Estimates, from a fitted model

# ML-estimated melting temperature [K]
O0.61K1.39 (space group Im-3m) is 990
Na3HgCrS4 (sodium mercury chromium sulfide) is 1048
KGaS2 is 1174
CaZn3SnO6 is 1814
Mn5Co3 is 1538
LaNiAu intermetallic is 1324
Tl4Mg(GeSe3)2 is 814